AlB2-type yttrium disilicide (10-10) deposited on thortveitite-type indium disilicate (110) by ML-r2SCAN+rVV10 (remark: this method failed a lab check) -> work of separation 1.11 J/m²
trigonal CaCd2P2(0001) deposited on orthorhombic magnesium silicon nitride (010) by ML-r2SCAN+rVV10 (remark: this method failed a lab check) -> work of separation 1.06 J/m²